# Neural-network predictions (not first-principles results)

Compound & Space group & Method & Remark & Result \\
\hline
cobalt(0001) on lanthanum oxybromide (001) & - & ML-r2SCAN+rVV10 with HSE06 band edges & - & n-SBH 1.42 eV \\
Ga8Si10Sb39Se43 glass & - & ML-r2SCAN+D3 & a learned potential made the glass & per-atom formation energy -0.20 eV atom⁻¹ \\
IrGe/gallium antimonide (001) & - & ML-DFT (r2SCAN) & - & interfacial energy 0.70 J/m^2 \\
MgTiN2 & I-42d & ML-r2SCAN+rVV10 & - & shear modulus of elasticity 64 GPa \\